Properties predicted by machine learning for possibly hypothetical materials (not calculations):

ML-r2SCAN run on Y3Sr/amorphous HfO2 interface (remark: a learned potential made the glass; this method failed a lab check) finished: effective work function = 3.23 eV
ML-r2SCAN run on La3Sb/amorphous HfO2 interface (remark: a learned potential made the glass; this method failed a lab check) finished: effective work function = 3.26 eV
ML-r2SCAN run on In3Ti/amorphous HfSiO4 interface (remark: a learned potential made the glass; this method failed a lab check) finished: effective work function = 4.22 eV
ML-r2SCAN run on Pb3W/amorphous ZrO2 interface (remark: a learned potential made the glass; this method failed a lab check) finished: effective work function = 4.16 eV
ML-r2SCAN run on CdTa/amorphous HfSiO4 interface (remark: a learned potential made the glass; this method failed a lab check) finished: effective work function = 3.98 eV
ML-r2SCAN run on TiCa on amorphous HfSiO4 with 7 O/nm² between them (remark: a learned potential made the glass; this method failed a lab check) finished: effective work function = 3.65 eV
ML-r2SCAN run on AlNb on amorphous ZrO2 (remark: a learned potential made the glass; this method failed a lab check) finished: effective work function = 3.75 eV
ML-r2SCAN run on crystalline Nb3Au/amorphous Al2O3 interface (remark: a learned potential made the glass; this method failed a lab check) finished: effective work function = 4.08 eV
ML-r2SCAN run on Au3Si on amorphous ZrO2 with 2 O/nm² between them (remark: a learned potential made the glass; this method failed a lab check) finished: effective work function = 4.57 eV
ML-r2SCAN run on crystalline Re3OsC4/amorphous ZrO2 interface (remark: a learned potential made the glass; this method failed a lab check) finished: effective work function = 4.33 eV
ML-r2SCAN run on crystalline Ru/amorphous SiO2 interface (remark: a learned potential made the glass; this method failed a lab check) finished: effective work function = 4.59 eV
ML-r2SCAN run on crystalline Ru3Pd on amorphous HfO2 with 4.5 O/nm² between them (remark: a learned potential made the glass; this method failed a lab check) finished: effective work function = 5.28 eV